These calculated values have been blurred a little, so none is exact

Within approximate HSE06, an O_i interstitial beside titanium substituting for hafnium in baddeleyite-type HfO2 is found to have a binding energy (positive if they attract) (Ti_Hf(0) + O_i(+1) → Ti_Hf–O_i(+1)) of 0.65 eV.
Within approximate HSE06, the nearest-neighbour pair of substitutional Zn on the Ga site and Mn on the Ga sublattice in wurtzite GaN [P63mc] is found to have a binding energy of the -2 complex of -0.71 eV.
In on Si's site next to interstitial Na in silicon was studied in approximate HSE06, where its defect-pair binding energy for In_Si(-1) + Na_i(+1) → In_Si–Na_i(0) equals 0.85 eV.
Within approximate HSE06, calcium at a zirconium site next to germanium replacing a zirconium atom in baddeleyite (ZrO2) is found to have a fixed-charge binding energy for Ca_Zr(-2) + Ge_Zr(0) → Ca_Zr–Ge_Zr(-2) of 0.61 eV.
Within approximate HSE06, F on O's site next to a vacancy of O in β-Ga2O3 is found to have a binding energy with pair and constituents neutral of 0.6 eV.